Surrogate-model predictions

According to estimated HSE06 hybrid DFT, the Ge-P pair (Geᵢ–P_Ge) in germanium-I (remark: shallow levels aren't counted) has a donor level (+1/0) above Ev of 0.61 eV.
At the ML-r2SCAN meta-GGA level, vacancy-assisted diffusion of substitutional Cu on Si sites in 4H-silicon carbide (P6₃mc) (2+ charge state) shows a migration barrier of 4.27 eV.
At the surrogate HSE06 hybrid DFT level, the vacancy-Se pair (V_O–Se_O) in ferroelectric orthorhombic hafnium oxide shows a binding energy of the complex for Se_O⁺⁶ + V_O⁺² → (Se_O–V_O)⁺⁸ (isolated defects minus complex) of -1.28 eV.
At the ML-HSE06 hybrid DFT level, the Sn-Mg pair (Sn_Zr–Mg_Si) in zirconium silicate (I4₁/amd) (remark: shallow levels aren't counted) shows a double donor level (+2/+1) above Ev of 0.08 eV.
According to surrogate HSE06 hybrid DFT, the C-Ag pair (C_O–Ag_Zr) in monoclinic zirconia has a binding energy of the complex for Ag_Zr⁻² + C_O⁺⁶ → (Ag_Zr–C_O)⁺⁴ (isolated defects minus complex) of 3.49 eV.
According to surrogate HSE06 hybrid DFT, the Sn-C pair (Sn_Al–C_Al) in wurtzite aluminum nitride (remark: shallow levels aren't counted) has a transition level (0/-2) above Ev of 4.33 eV.
According to estimated HSE06 hybrid DFT, Cu on Zn's site next to interstitial N in wurtzite ZnO (P63mc) (remark: shallow levels aren't counted) has an acceptor level (0/-1) above Ev of 1.92 eV.
According to surrogate HSE06 hybrid DFT, the Sn-Lu pair (Sn_Ga–Lu_Ga) in hexagonal gallium nitride has a binding energy of the complex for EF at the CBM (isolated defects minus complex) of -0.03 eV.
At the estimated HSE06 hybrid DFT level, the vacancy-Be pair (V_O–Be_Ti) in rutile titanium dioxide (P4₂/mnm) shows a binding energy of the complex for Be_Ti⁻² + V_O⁺² → (Be_Ti–V_O)⁰ (isolated defects minus complex) of 0.62 eV.
At the ML-estimated HSE06 hybrid DFT level, the Be-vacancy pair (Beᵢ–V_O) in HZO (Pc) (chemically ordered alloy) shows a binding energy of the complex for EF at the CBM (isolated defects minus complex) of 1.02 eV.
At the ML-predicted HSE06 hybrid DFT level, the La-Ag pair (La_Ga–Ag_Zn) in IGZO (P2/m) (chemically ordered alloy) shows a binding energy of the complex for Ag_Zn⁺¹ + La_Ga⁺¹ → (Ag_Zn–La_Ga)⁺² (isolated defects minus complex) of 0.04 eV.
At the surrogate HSE06 hybrid DFT level, the Fe-Ge pair (Feᵢ–Ge_Al) in α-alumina shows a binding energy of the complex for Ge_Al⁺¹ + Feᵢ⁺³ → (Ge_Al–Feᵢ)⁺⁴ (isolated defects minus complex) of -1.42 eV.
According to ML-HSE06 hybrid DFT, the Se-F pair (Se_N–F_N) in disilicon dinitride oxide (Cmc2₁) (remark: shallow levels aren't counted) has a transition level (+3/+1) below Ec of 4.52 eV.
At the surrogate r2SCAN meta-GGA level, interstitial Pd diffusion in β-gallium oxide (C2/m) (4+ charge state) shows a migration barrier of 1.38 eV.
At the surrogate HSE06 hybrid DFT level, Al on Si's site next to N on O's site in alpha-quartz SiO2 (P3221) (remark: shallow levels aren't counted) shows a double donor level (+2/+1) above Ev of 0.9 eV.
At the surrogate r2SCAN meta-GGA level, interstitial Pd diffusion in zinc-blende gallium antimonide (F4̄3m) (neutral charge state) shows a migration barrier of 0.33 eV.